Machine-learning estimates, not calculations

P4/nmm ZrS(001) on R-3m Ge4As2Te7(0001) by ML-r²SCAN+rVV10 (remark: this method failed a lab check: work of separation) → work of separation 0.52 J/m²
P6/mmm VB2(10-12) on Pm-3m TmTl(100) by ML-r²SCAN+rVV10 → work of separation 3.59 J/m²
Zr₂Si(101)/VRh₃(110) by ML-r²SCAN+rVV10 → work of separation 4.77 J/m²
P4/mmm FePt(100) on P-6m2 MoP(10-10) by ML-r²SCAN+rVV10 → work of separation 4.08 J/m²
Bi(0001)/NiSb(101̄0) by ML-r²SCAN+rVV10 → work of separation 0.54 J/m²
B₁₃C₂(011̄2)/ZrTe₃(001) by ML-r²SCAN+rVV10 → work of separation 1.14 J/m²
Ru₇B₃(101̄0)/rhombohedral GeTe(112̄0) by ML-r²SCAN+rVV10 (remark: this method failed a lab check: work of separation) → work of separation 2.38 J/m²
TiIr₃(110)/WB₂(0001) by ML-r²SCAN+rVV10 → work of separation 6.21 J/m²
Pmmn Cu3Sn(100) on P42/mnm TiO2(110) by ML-r²SCAN+rVV10 (remark: this method failed a lab check: work of separation) → work of separation 0.58 J/m²
P21/m Ir4Si5(100) on Fm-3m BaF2(110) by ML-r²SCAN+rVV10 (remark: this method failed a lab check: work of separation) → work of separation 0.59 J/m²
CoAl(110) on LaGaO3(010) (orthorhombic perovskite structure) by ML-r²SCAN+rVV10 (remark: this method failed a lab check: a work of adhesion's change between two substrates) → work of separation 2.34 J/m²
AgGaS₂(101)/BaHfN₂(001) by ML-r²SCAN+rVV10 → work of separation 0.73 J/m²
cubic CsPbBr₃(110)/ZnTe(110) by ML-r²SCAN+rVV10 → work of separation 0.3 J/m²
Ge(111)/KTbS₂(0001) by ML-r²SCAN+rVV10 → work of separation 0.36 J/m²
ZnPdF₆(0001)/NaNO₃(0001) by ML-r²SCAN+rVV10 → work of separation 0.53 J/m²
Fm-3m LaSb(100) on Cmcm BaPd(010) by ML-r²SCAN+rVV10 → work of separation 0.86 J/m²
Nb₃S₄(112̄0)/Ta₂Se(001) by ML-r²SCAN+rVV10 → work of separation 0.46 J/m²
Pt(100)/PbBr₂(001) by ML-r²SCAN+rVV10 (remark: this method failed a lab check: work of separation) → work of separation 1.04 J/m²
Sn(110)/RbLaO₂(0001) by ML-r²SCAN+rVV10 (remark: this method failed a lab check: work of separation) → work of separation 0.31 J/m²
CaMg₂As₂(0001)/cubic C(111) by ML-r²SCAN+rVV10 → work of separation 1.84 J/m²
In(101) on Nb2O5(111) (B-type pentoxide structure) by ML-r²SCAN+rVV10 (remark: this method failed a lab check: a work of adhesion's change between two substrates) → work of separation 0.53 J/m²
Nb(100)/CsCl(100) by ML-r²SCAN+rVV10 (remark: this method failed a lab check: work of separation) → work of separation 0.71 J/m²
V₂C(110)/ThGe(100) by ML-r²SCAN+rVV10 → work of separation 3 J/m²
Hf₂Si(001)/MgF₂(100) by ML-r²SCAN+rVV10 (remark: this method failed a lab check: work of separation) → work of separation 0.99 J/m²
Fm-3m Ir(111) on Pmc21 ScAlN2(010) [wurtzite (10-10)] by ML-r²SCAN+rVV10 (remark: this method failed a lab check: work of separation) → work of separation 2.58 J/m²
Ag(110)/trigonal GeO₂(101̄1) by ML-r²SCAN+rVV10 (remark: this method failed a lab check: work of separation) → work of separation 1.52 J/m²
Pmc21 AlInN2(010) [wurtzite (10-10)] on P63mc ZnO(0001)A by ML-r²SCAN+rVV10 → work of separation 2.41 J/m²
Sn(100) on Li2SiO3(100) (lithium metasilicate structure) by ML-r²SCAN+rVV10 (remark: this method failed a lab check: a work of adhesion's change between two substrates) → work of separation 0.3 J/m²
F-43m InAs(110) on Fm-3m Rb2Te(110) by ML-r²SCAN+rVV10 → work of separation 0.43 J/m²
Mg(101̄0)/LaBi(100) by ML-r²SCAN+rVV10 → work of separation 0.95 J/m²
P-3m1 Sm2O2S(01-11) on R-3m SnSb2Te4(0001) by ML-r²SCAN+rVV10 → work of separation 0.29 J/m²
Rh(001) on B-ended TiB2(0001) (aluminium diboride structure) by ML-r²SCAN+rVV10 (remark: this method has passed no lab check, and failed one on pairs that react) → work of separation 5.77 J/m²